Estimated by a model fitted to DFT

Crystal; Space group; Case; Theory; Result
ZrSiO4; I41/amd; interstitial Ti atoms in the +3 charge state, zircon-type; ML-HSE06; migration barrier 0.63 eV
SiC; F-43m; As on the C site paired with a C vacancy with charge -2, 3C; ML-predicted HSE06; kinetic barrier to long-range diffusion 3.76 eV
ZnSe; -; +1 state of interstitially diffusing Co, zinc-blende; ML-r2SCAN; kinetic barrier to long-range diffusion 0.46 eV
YOF; R-3m; +2 state of Be(i), rhombohedral; ML-HSE06; hopping barrier for long-range diffusion 1.36 eV
ZnS; -; diffusing As interstitials carrying total charge +3, zinc-blende; ML-predicted r2SCAN; migration enthalpy 1.18 eV
MoS2; P6_3/mmc; diffusion of interstitial vanadium, bulk 2H, q=+2; ML-estimated r2SCAN; migration barrier 1.42 eV
InGaAs2; P-4m2; mobile interstitial W [+1], ordered zinc-blende; ML-HSE06; migration barrier 0.9 eV
monoclinic ZrO2; -; Zn_int with charge +2; ML-r2SCAN; energy barrier for diffusion (excluding formation) 2.22 eV
MgO; -; C in interstitial configuration with charge +2, rock-salt; ML-r2SCAN; activation energy for migration 2.23 eV
ZnO; -; Zr on the Zn site paired with a Zn vacancy in the 0 charge state, wurtzite; ML-r2SCAN; kinetic barrier to long-range diffusion 1.43 eV
BAs; -; O(i), q = -2, zinc-blende; estimated r2SCAN; long-range migration barrier 1.78 eV
wurtzite BeO; -; interstitial Cu, q = +2; surrogate HSE06; migration barrier 1.09 eV
Y3Al5O12; Ia-3d; W interstitial carrying total charge +2, garnet; surrogate HSE06; migration barrier 1.42 eV
rutile GeO2; -; 0 state of interstitial C; estimated HSE06; rate-limiting migration barrier 1.82 eV
SnO2; P42/mnm; Ge atom at an interstitial site in the +4 charge state, rutile; estimated r2SCAN; long-range migration barrier 0.54 eV
Al2O3; -; interstitial N atoms in charge state -1, corundum; ML-estimated HSE06; migration energy 1.97 eV